These calculated values have been blurred a little, so none is exact

| compound | case | theory | remark | ε(0/-2) referenced to the valence band edge [eV] |
|---|---|---|---|---|
| α-quartz SiO2 | Ge_Si-Ge_Si pair | approximate HSE06 | Ge_Si–Ge_Si(-2) has rearranged away from the named sites; some electrons of Ge_Si–Ge_Si(-2) may be the host's own; the host may rearrange around Ge_Si–Ge_Si(-2) | 7.45 |